Machine-learning estimates, not calculations

crystal & symmetry & system & functional & result \\
\hline
zinc-blende GaSb & - & nearest-neighbour pair of H at an interstitial site and an interstitial Cu atom & estimated HSE06 & defect-pair binding energy for Cu_i(+1) + H_i(+1) → Cu_i–H_i(+2) -0.07 eV \\
corundum (Al2O3) & - & Na_Al-Y_Al pair & ML-predicted HSE06 & binding energy evaluated at the conduction band's bottom 0.17 eV \\
2H-WS2 & P63/mmc & complex of a lithium atom at an interstitial site and a nickel interstitial & ML-HSE06 & neutral complex dissociation energy 0.02 eV \\
wurtzite ZnO & - & Cl in place of one O atom paired with K substituting for Zn & surrogate HSE06 & binding energy (positive if they attract) (Cl_O(+1) + K_Zn(-1) → Cl_O–K_Zn(0)) 0.67 eV \\